Estimates, from a fitted model

# ML-estimated static dielectric constant; ML-estimated modulus of compression [GPa]
NdSiNbO6: 23 130
SnV2O7: 10 50
monoclinic O7TiV2 [P21/c, No. 14]: 22 55
Ba8Nb4SnO16: 27 100
Ga2CoBr8: 5.2 12
HCuVO4: 10 68
Ca2Nb0.98V0.02CrO6: 23 170
Ba2Ho0.6Er0.4NbCe0.018O6.036: 39 140
Mg3As3HO11: 7.9 90
Na2Li2VO5: 7.4 51
Sr2TiGe2H2O9: 13 80
Ba1.92Nd0.04Ce0.0396Ho0.0004MgGe2O7: 9 80
NaLa3S5: 20 62
LiMnF3: 9 74
PbSn0.6Ti0.4O3 [P4mm]: 717 110
CaNd2Te3O12: 14 110
NdRu3(BO3)4: 10 180
Ba3GdTa3O12: 30 120
Ga0.99La0.01N: 10 200
SrMnB2O6: 9 110
Ba2CdSi2O7: 10 90
GdHf2TaO8: 21 180
Ti0.23Sn0.77PbO3: 160 110
Ca4LaNb3O13: 33 130